Calculated results with some random noise added

The nearest-neighbour pair of Al substituting for Hf and a single Al atom replacing Hf in monoclinic HfO2 was studied in approximate HSE06 (remark: the host may rearrange around Al_Hf–Al_Hf(+2); a lower state of Al_Hf–Al_Hf(+2) may be missing), where its transition level above valence band (+2/0) equals 0.08 eV.